# Neural-network predictions for possibly hypothetical materials

- Tl (0001) coating on Al2O3 (100) (β-gallia structure): ML-r²SCAN+rVV10 with HSE06 band edges n-type Schottky barrier height 2.1 eV
- CuPd (110) coating on LiTaO3 (10−10) (lithium niobate structure): ML-r²SCAN+rVV10 with HSE06 band edges n-type Schottky barrier height 1.9 eV
- Al3Sc (111) coating on Si-terminated La2SiO5 (010) (X1 oxyorthosilicate structure): ML-r²SCAN+rVV10 with HSE06 band edges n-type Schottky barrier height 1.7 eV
- Cr (110) coating on SiC (10−10) (4H structure): ML-r²SCAN+rVV10 with HSE06 band edges n-type Schottky barrier height 1.5 eV
- NiAl (110) coating on SrMoO4 (001) (scheelite structure): ML-r²SCAN+rVV10 with HSE06 band edges n-type Schottky barrier height 0.8 eV
- Mg (0001) coating on CaZrO3 (001) (orthorhombic perovskite structure): ML-r²SCAN+rVV10 with HSE06 band edges n-type Schottky barrier height 0.9 eV
- CuAu (101) coating on YPO4 (100) (zircon structure): ML-r²SCAN+rVV10 with HSE06 band edges n-type Schottky barrier height 3.9 eV
- Tl (0001) coating on LiCl (001) (rock salt structure): ML-r²SCAN+rVV10 with HSE06 band edges n-type Schottky barrier height 3.3 eV
- CuZn (110) coating on Sc2Si2O7 (111) (thortveitite structure): ML-r²SCAN+rVV10 with HSE06 band edges n-type Schottky barrier height 2.2 eV
- Cd(0001) on ZrO2(−111) (baddeleyite structure): ML-r²SCAN+rVV10 with HSE06 band edges n-type Schottky barrier height 1.1 eV
- Sb (0001) coating on MgGa2O4 (001) (spinel structure): ML-r²SCAN+rVV10 with HSE06 band edges n-type Schottky barrier height 1.9 eV
- Ca (111) coating on LaOBr (001) (matlockite structure): ML-r²SCAN+rVV10 with HSE06 band edges n-type Schottky barrier height 0.5 eV
- Ce (001) coating on C (001) (diamond structure): ML-r²SCAN+rVV10 with HSE06 band edges n-type Schottky barrier height 4.2 eV
- Ga(010) on YPO4(100) (zircon structure): ML-r²SCAN+rVV10 with HSE06 band edges n-type Schottky barrier height 3.5 eV
- RuAl (110) coating on Ta2O5 (110) (B-type pentoxide structure): ML-r²SCAN+rVV10 with HSE06 band edges n-type Schottky barrier height 1.6 eV
- Hf(0001) on SiC(110) (zinc blende structure): ML-r²SCAN+rVV10 with HSE06 band edges n-type Schottky barrier height 0.5 eV
- Zr (0001) coating on V2O5 (001) (shcherbinaite structure): ML-r²SCAN+rVV10 with HSE06 band edges n-type Schottky barrier height 0.4 eV
- Ir (001) coating on CaTiO3 (100) (orthorhombic perovskite structure): ML-r²SCAN+rVV10 with HSE06 band edges n-type Schottky barrier height 0.5 eV
- TiN (001) coating on V2O5 (001) (shcherbinaite structure): ML-r²SCAN+rVV10 with HSE06 band edges n-type Schottky barrier height 0.4 eV
- Pb (001) coating on HfSiO4 (100) (zircon structure): ML-r²SCAN+rVV10 with HSE06 band edges n-type Schottky barrier height 2.3 eV
- La(001) on BaO-ended BaZrO3(001) (cubic perovskite structure): ML-r²SCAN+rVV10 with HSE06 band edges n-type Schottky barrier height 0.3 eV
- Pd(111) on Li2CO3(001) (zabuyelite structure): ML-r²SCAN+rVV10 with HSE06 band edges n-type Schottky barrier height 4.6 eV
- Ga (010) coating on ZnGa2O4 (001) (spinel structure): ML-r²SCAN+rVV10 with HSE06 band edges n-type Schottky barrier height 0.7 eV
- Pt3Sn (111) coating on CaF2 (110) (fluorite structure): ML-r²SCAN+rVV10 with HSE06 band edges n-type Schottky barrier height 4.9 eV
- Ru (0001) coating on La2SiO5 (100) (X1 oxyorthosilicate structure): ML-r²SCAN+rVV10 with HSE06 band edges n-type Schottky barrier height 2.8 eV
- AgMg (110) coating on TiO2-terminated SrTiO3 (001) (cubic perovskite structure): ML-r²SCAN+rVV10 with HSE06 band edges n-type Schottky barrier height 0.1 eV
- CoAl (110) coating on GeO2 (101) (rutile structure): ML-r²SCAN+rVV10 with HSE06 band edges n-type Schottky barrier height 0.5 eV
- Cd (0001) coating on WO3 (001) (monoclinic tungsten trioxide structure): ML-r²SCAN+rVV10 with HSE06 band edges n-type Schottky barrier height 0.3 eV
- Cd(0001) on Sr-ended SrHfO3(101) (orthorhombic perovskite structure): ML-r²SCAN+rVV10 with HSE06 band edges n-type Schottky barrier height 2.7 eV
- Mo (110) coating on BaO-terminated BaTiO3 (001) (cubic perovskite structure): ML-r²SCAN+rVV10 with HSE06 band edges n-type Schottky barrier height 0.6 eV
- Pd (001) coating on AlN (10−10) (wurtzite structure): ML-r²SCAN+rVV10 with HSE06 band edges n-type Schottky barrier height 3.6 eV
- RuAl (110) coating on Li2CO3 (001) (zabuyelite structure): ML-r²SCAN+rVV10 with HSE06 band edges n-type Schottky barrier height 3.8 eV